These calculated values have been blurred a little, so none is exact.

Density functional theory with approximate r²SCAN+rVV10 puts the unrelaxed work of separation for monolayer PtTe2 on Sn(100) at about 0.67 J/m².
The approximate HSE06 with spin–orbit coupling data give the electron barrier from the first layer into the second for the junction between Hg0.0625Zn0.9375S0.75Se0.25 and zinc sulfide on a (001) ZnS substrate as 0.2 eV.
What does approximate r²SCAN (VASP, relaxed, force limit: 0.01) give for the segregation energy from the bulk of substitutional Sb on Si site 2 of plane 3, with 4 Si nearest neighbors, in sample 2 of an amorphous Ti0.62Si0.38 contact to Si? -0.66 eV.
The approximate HSE06 with spin–orbit coupling data give the hole barrier from the first layer into the second for In0.9375Ga0.0625As0.1875P0.8125/In0.6875Al0.3125As0.6875P0.3125 on InP(001) as -0.1 eV.
Note on Mg on Zn's site next to a vacancy of Zn in wurtzite ZnO (P63mc): lowest energy found relative to the nearest pair (charge -2, 4.56 Å apart) with approximate r2SCAN is about 0.0 eV.
Within the approximate HSE06 approximation, the partition energy (inside In0.5Ga0.5P less inside GaAs) for Se_As or Se_P at the In0.5Ga0.5P/GaAs(001) interface (sheet concentration of 1.56×10¹⁴ atoms/cm²) takes the value -0.19 eV.
If approximate r²SCAN+rVV10 is used for the monoclinic CuAl(001)/orthorhombic titanium digermanide (111) interface, the resulting work of separation is 2.26 J/m².
Approximate r²SCAN (VASP, relaxed, force limit: 0.01) shift of the electron barrier for S_Si at the a-Ti0.50(Si,Ge)0.50/Si0.5Ge0.5 contact (sample 10, plane 1, site 1, neighbors: 2 Ti, 2 Ge, 1 Si): about -0.05 eV.
The approximate HSE06 prediction for the binding energy (positive if they attract) (between neutral defects) of Hf on Zr's site next to Ti on Zr's site in monoclinic ZrO2 (P21/c) is 0.00 eV.
The predicted upper bound on the migration barrier (in all three dimensions) for hafnium-vacancy-assisted migration of hafnium-site aluminum in monoclinic hafnium(IV) oxide (q = -5) (remark: The guest and the vacancy have formal charges of one sign, so they may repel, and be kept together only by the definition), using approximate r2SCAN, is 3.47 eV.
